Surrogate-model predictions

ML-predicted r2SCAN+rVV10 gives the MoN (10−11)–CoAl (110) interface (remark: this method has passed no lab check, and failed one on pairs that react) an ideal work of separation of 3.8 J m⁻².